About these data: all values are estimated by a machine-learned model of the named method and are neither calculated nor measured. Some random noise has been added.

In estimated r2SCAN, the bulk-to-interface transfer energy (dopant energy at the best interface site minus that in the semiconductor) associated with an extra Ti atom between lattice sites placed at the amorphous Sc0.8Y0.2O1.5-on-Si(001) interface (remark: an idealized interface; a learned potential made the glass) is about 0.1 eV.
Result for As at a site normally held by Si at the boundary between Si(001) and a film of ScRh3 (remark: an idealized interface), estimated r2SCAN level, best-site segregation energy (interface minus semiconductor interior): -0.57 eV.
The value we adopt for the estimated r2SCAN segregation energy (best interface site versus semiconductor bulk, negative values favour pile-up) of a single In atom replacing Ge at the interface that Ge(001) forms with amorphous TiZrO4 (remark: an idealized interface; a learned potential made the glass) is about -0.4 eV.
Within the estimated r2SCAN approximation, the energy of segregation (dopant at the optimal interface site minus dopant in the semiconductor) for a single Cl interstitial located at the Si(110)/Ir2Si (Co2Si type) boundary (remark: an idealized interface) takes the value -1.89 eV.
When the Nb/Si(001) interface with an extra B atom between lattice sites (remark: an idealized interface) is treated with estimated r2SCAN, the interfacial segregation energy (energy at the preferred interface site, taking the semiconductor interior as zero) is -4.4 eV.
What does estimated r2SCAN give for the segregation energy per dopant atom of the Ge-on-Si substitution in the interfacial region of IrGe (MnP type)/Si(111) (remark: an idealized interface)? about 0.35 eV.
In this work, the best-site segregation energy for an interstitial H atom sitting between the Ti5Si3 film and the Ge(110) surface (remark: an idealized interface) at the estimated r2SCAN level is -1.6 eV.
Evaluating the dopant segregation energy (positive if the dopant prefers the semiconductor interior to every interface site) for the Fe interstitial placed at the V3Si-on-Si(110) interface (remark: an idealized interface) with estimated r2SCAN gives -2.5 eV.
The table lists the estimated r2SCAN dopant segregation energy (best interface site relative to the semiconductor interior, negative if the interface is preferred) for an interface between Lu and Si(001) containing As at a site normally held by Si (remark: an idealized interface) as -1.0 eV.
